## Ti2Ni2GaSb (I-42d), Se on Sb's site, in the growth that favours it most
ML-r²SCAN with HSE06 band edges results
remark: further charges may be stable
formation energy at the VBM for charge state +1: 0.43 eV

## orthorhombic ordered Cs0.5Na0.5NH2 (Pnma, no. 62)
ML-r²SCAN+rVV10 shifted to the HSE06 gap results
energy at which direct absorption first reaches 1 per micrometre: 3.72 eV

## SrAsF7 (P-1)
ML-r²SCAN results
estimated smallest same-k valence-to-conduction gap with SOC: 5.27 eV

## cubic BaCaMgTeW3O11 (F-43m, no. 216)
ML-r²SCAN+SOC results
r2SCAN gap with SOC: 1.73 eV

## Ga15C8AsS8 (C2)
ML-r²SCANh results
estimated band gap including spin-orbit coupling: 1.62 eV

## SnW2S6 (R3)
ML-r²SCAN+SOC results
SOC-induced conduction-band spin splitting: 35.8 meV

## cubic Na3P (P213, no. 198)
ML-r²SCAN results
refraction index: 2.59

## rhombohedral La2Ir5Ti12 (R-3m, no. 166)
ML-r²SCAN results
magnitude of the spin polarisation of the Fermi-level density of states: 2.0 %

## rhombohedral Fe7In (R-3m, no. 166)
ML-r²SCAN results
elastic constant C11: 234 GPa

## tetragonal MoGa2 (I4/mmm, no. 139)
ML-r²SCAN results
volume per atom: 14.8 Å^3/atom

## a-Mn0.68Si0.2C0.12 (2.464 g/cc)
ML-r²SCAN+rVV10 results
remark: a learned potential made the glass; the potential biases the coordination
mean coordination number (MCN): 8.3

## hexagonal Y3PdIn3Cu2 (P-62m, no. 189)
ML-r²SCAN results
real relative permittivity (n² − k²) at 633 nm: -0.6